Approximate values: calculated results with some random noise added.

For the transition level ε(1+/0) measured from the VBM of N on O's site next to a vacancy of O in HfZrO4 (Pc, an ordered alloy) (remark: a level of N_O–v_O may be missing), approximate PBE0 yields about 4.34 eV.
Here the transition level ε(2-/3-) measured from the VBM for a silicon-vacancy complex in diamond-cubic Ge is given by approximate HSE06 as 0.23 eV.
The transition level ε(2+/0) measured from the VBM obtained with approximate r2SCAN for a magnesium-for-zinc substitution complexed with a sulfur-for-oxygen substitution in zincite (ZnO) is about -0.9 eV.
Here the transition level ε(1+/0) measured from the VBM for a lanthanum-for-zirconium substitution complexed with a tantalum-for-zirconium substitution in monoclinic ZrO₂ is given by approximate PBE0 as 0.89 eV.
Result for a molybdenum–sulfur divacancy in 2H-MoS₂ (No. 194) (remark: v_Mo–v_S(-3) may not be converged), approximate r2SCAN level, transition level ε(2-/3-) measured from the VBM: about 1.3 eV.
If you need the transition level ε(1+/0) measured from the VBM for Hf on Ge's site next to Hf on Ge's site in alpha-quartz GeO2 (P3121), approximate PBE0 gives 1.18 eV.
Modelling an aluminum-for-silicon substitution complexed with a boron-for-silicon substitution in alpha-quartz SiO₂ (remark: the host may rearrange around Al_Si–B_Si(0)) with approximate PBE0, one finds that the transition level ε(0/1-) measured from the VBM is 2.22 eV.
The approximate r2SCAN value of the transition level ε(0/2-) measured from the VBM for B on Ge's site next to interstitial H in diamond-cubic Ge (Fd-3m) (remark: at or just beyond a band edge in HSE06) is about 1.14 eV.
System: a magnesium-for-gallium substitution complexed with a magnesium-for-gallium substitution in cubic GaP; functional: approximate r2SCAN; transition level ε(1-/2-) measured from the VBM: about 0.3 eV.
Approximate r2SCAN predicts the transition level ε(0/1-) measured from the VBM for a cadmium-for-gallium substitution complexed with a fluorine interstitial defect in wurtzite GaN (remark: Cd_Ga–F_i can rearrange into a lower defect) to be 0.87 eV.
Result for Mg on Ga's site next to a vacancy of P in zinc-blende GaP (F-43m), approximate r2SCAN level, transition level ε(2-/3-) measured from the VBM: about 1.70 eV.
Approximate r2SCAN puts the transition level ε(1-/2-) measured from the VBM for an arsenic-for-nitrogen substitution complexed with a lithium-for-gallium substitution in wurtzite GaN (No. 186) (remark: As_N–Li_Ga can rearrange into a lower defect) at about 1.79 eV.
The approximate PBE0 data give the transition level ε(4+/2+) measured from the VBM for N on O's site next to W on In's site in bixbyite In2O3 (Ia-3) as about 1.1 eV.
What does approximate HSE06 give for the transition level ε(2+/0) measured from the VBM of an oxygen-for-nitrogen substitution complexed with a phosphorus-for-silicon substitution in beta-Si₃N₄? 1.79 eV.
What does approximate r2SCAN give for the transition level ε(0/1-) measured from the VBM of Hf on Al's site next to La on Al's site in α-Al2O3 (R-3c)? 6.39 eV.
We consider a substitutional bismuth atom complexed with a native silicon interstitial in diamond cubic Si, for which the approximate HSE06 transition level ε(3+/1+) measured from the VBM is 0.61 eV.
